Surrogate-model predictions

ML-DFT-HSE06 gives the Fe–Zn complex (Fe_Al–Zn_Al) in α-alumina (remark: shallow levels aren't counted) a (-/2-) double acceptor level above the valence band of 4.78 eV.

ML-DFT-HSE06 gives the Ta–Cu complex (Ta_Y–Cuᵢ) in bixbyite yttrium oxide (remark: shallow levels aren't counted) a (-/2-) double acceptor level above the valence band of 5.59 eV.

estimated DFT-HSE06 predicts that the Ta–Ti complex (Ta_Zr–Ti_Zr) in monoclinic zirconia [P2₁/c] (remark: shallow levels aren't counted) has a (-/2-) double acceptor level above the valence band of 5.14 eV.

ML-predicted DFT-HSE06 gives Fe on Ga's site next to K on Ga's site in zinc-blende GaAs [F-43m] (remark: shallow levels aren't counted) a (+/0) donor level above the valence band of 0.05 eV.

ML-DFT-HSE06 gives Mn on Ga's site next to interstitial K in wurtzite GaN [P63mc] (remark: shallow levels aren't counted) a (+/0) donor level above the valence band of 1.2 eV.

ML-predicted DFT-HSE06 gives Au on C's site next to O on Si's site in 4H-SiC [P63mc] (remark: shallow levels aren't counted) a (2-/3-) triple acceptor level above the valence band of 3.11 eV.

ML-DFT-HSE06 predicts that C on Ti's site next to Nb on Ti's site in rutile TiO2 [P42/mnm] (remark: shallow levels aren't counted) has a (-/2-) double acceptor level above the valence band of 3.22 eV.

ML-estimated DFT-HSE06 gives the Ge–H complex (Ge_W–Hᵢ) in 2H-tungsten diselenide (remark: shallow levels aren't counted) an acceptor ionization energy (0/-) of 0.19 eV.

estimated DFT-HSE06 gives the Ba–Mn complex (Ba_Ga–Mn_Ga) in monoclinic gallium oxide (remark: shallow levels aren't counted) a (+/0) donor level above the valence band of 1.17 eV.

ML-predicted DFT-HSE06 predicts that the La–Mg complex (La_Hf–Mg_Si) in hafnon (hafnium silicate) (remark: shallow levels aren't counted) has an acceptor ionization energy (0/-) of 0.98 eV.

estimated DFT-HSE06 predicts that the Hf–K complex (Hf_O–Kᵢ) in baddeleyite-type hafnium oxide (remark: shallow levels aren't counted) has a (+/0) donor level above the valence band of 4.55 eV.

surrogate DFT-HSE06 predicts that the Al–Cr complex (Al_Si–Crᵢ) in beta-silicon nitride (remark: shallow levels aren't counted) has an acceptor ionization energy (0/-) of 4.19 eV.

ML-estimated DFT-HSE06 gives the Be–Ti complex (Be_B–Ti_B) in zinc-blende boron arsenide (remark: shallow levels aren't counted) an acceptor ionization energy (0/-) of 1.52 eV.

surrogate DFT-HSE06 predicts that the O–Mn complex (O_N–Mnᵢ) in sinoite (disilicon dinitride oxide) (remark: shallow levels aren't counted) has a (2+/+) double donor level above the valence band of 2.23 eV.

estimated DFT-HSE06 predicts that B on Ge's site next to Cd on Si's site in zinc-blende SiGe [F-43m] (an ordered alloy) (remark: shallow levels aren't counted) has a (2-/3-) triple acceptor level above the valence band of 0.98 eV.

surrogate DFT-HSE06 gives the Mg–Re complex (Mg_Ti–Re_Sr) in tetragonal strontium titanate (remark: shallow levels aren't counted) a (+/0) donor level above the valence band of 1.89 eV.

ML-estimated DFT-HSE06 gives the Ag–W complex (Ag_Si–W_Si) in silicon (remark: shallow levels aren't counted) an acceptor ionization energy (0/-) of 0.95 eV.

ML-estimated DFT-HSE06 gives the As–C complex (As_Zr–C_O) in HZO [Pc] (chemically ordered alloy) (remark: shallow levels aren't counted) a (7+/5+) transition level above the valence band of 1.68 eV.

estimated DFT-HSE06 gives the Au–Cl complex (Au_C–Clᵢ) in cubic diamond (carbon) (remark: shallow levels aren't counted) a (+/0) donor level above the valence band of 1.05 eV.

ML-predicted DFT-HSE06 gives the P–Sc complex (P_In–Sc_In) in indium phosphide (remark: shallow levels aren't counted) a (+/0) donor level above the valence band of 1.02 eV.

ML-estimated DFT-HSE06 gives Ge on Al's site next to interstitial C in zinc-blende AlAs [F-43m] (remark: shallow levels aren't counted) a (+/0) donor level above the valence band of 0.99 eV.

surrogate DFT-HSE06 predicts that the Be–N complex (Be_Si–N_O) in low quartz (silica) (remark: shallow levels aren't counted) has an acceptor ionization energy (0/-) of 3.15 eV.

ML-estimated DFT-HSE06 predicts that the In–Re complex (In_La–Re_La) in A-type lanthanum oxide (remark: shallow levels aren't counted) has a (4+/3+) transition level above the valence band of 1.68 eV.

ML-predicted DFT-HSE06 gives the Ge–Ti complex (Ge_La–Ti_Al) in rhombohedral lanthanum aluminate (remark: shallow levels aren't counted) a (-/3-) transition level above the valence band of 4.89 eV.